Estimates for ideal, clean interfaces

Within ML-r2SCAN+rVV10, a BaMoO₃ (100)/Na₂Se (110) stack (remark: this method failed a lab check: work of separation) is found to have a work of separation (WoS) of 0.9 J m-2. Within ML-r2SCAN+rVV10, a Ta (110)/BaSnO₃ (100) stack (remark: this method failed a lab check: work of separation) is found to have a work of separation (WoS) of 3.22 J m-2. Fm-3m Al(111) on P4/mcc TaTe4(110) was studied in ML-r2SCAN+rVV10, where its work of separation (WoS) equals 0.73 J m-2. a NiF₂ (100)/CaO₂ (001) stack was studied in ML-r2SCAN+rVV10, where its work of separation (WoS) equals 0.6 J m-2. a Cs₂SnCl₆ (111)/SnS₂ (0001) stack was studied in ML-r2SCAN+rVV10, where its work of separation (WoS) equals 0.24 J m-2. Within ML-r2SCAN+rVV10, a TiTc (110)/ZrSi (001) stack is found to have a work of separation (WoS) of 3.79 J m-2. Within ML-r2SCAN+rVV10, Pb(001) on N-ended Ta2N(0001) (ε-Fe2N structure) (remark: this method has passed no lab check, and failed one on pairs that react) is found to have an interfacial cleavage energy of 0.8 J m-2. P63/mmc Nb2AlC(0001) on Pnma LaInO3(100) was studied in ML-r2SCAN+rVV10 (remark: this method failed a lab check: work of separation), where its work of separation (WoS) equals 3.33 J m-2. an YGe (001)/LaAsTe (001) stack was studied in ML-r2SCAN+rVV10 (remark: this method failed a lab check: work of separation), where its work of separation (WoS) equals 1.12 J m-2. Pm-3m Cu3Au(111) on P42/mnm MgF2(101) was studied in ML-r2SCAN+rVV10 (remark: this method failed a lab check: work of separation), where its work of separation (WoS) equals 0.65 J m-2. a Ge (111)/HgF₂ (111) stack was studied in ML-r2SCAN+rVV10, where its work of separation (WoS) equals 1.73 J m-2. a Co₂Al₉ (001)/LiI (110) stack was studied in ML-r2SCAN+rVV10 (remark: this method failed a lab check: work of separation), where its work of separation (WoS) equals 0.51 J m-2.